formula & theory & electron barrier [eV] \\
\hline
Pd (111) on a HfGeO$_{4}$ (001) substrate & ML-r2SCAN+rVV10 with HSE06 band edges & 2.34 \\